Estimated by a model fitted to DFT

Compound; Functional; Remark; W_sep [J m-2]
tetragonal TaNi2(112)/orthorhombic Nb3B4(001) interface; surrogate r²SCAN+rVV10; -; 5.6
Fm-3m TaC(100) on P3121 IrGe4(10-11); surrogate r²SCAN+rVV10; -; 1.9
C2/m CuAl(10-1) on I-42d CuAlS2(110); surrogate r²SCAN+rVV10; this method failed a lab check: work of separation; 1
rhombohedral Sr3V2O8(01-12)/monoclinic HfZrO4(001) [ferroelectric hafnia (100)] interface; surrogate r²SCAN+rVV10; -; 1.1
cubic NiSi2(111)/trigonal HfTe2(0001) interface; surrogate r²SCAN+rVV10; -; 0.5
hexagonal MnSb(10-11)/cubic LaSe(100) interface; surrogate r²SCAN+rVV10; -; 1.6
cubic TmAu(110)/TaN(10-11) [P-62m] interface; surrogate r²SCAN+rVV10; -; 2.8
P63/mmc V2GaC(0001) on Fm-3m Ag(111); surrogate r²SCAN+rVV10; -; 3.6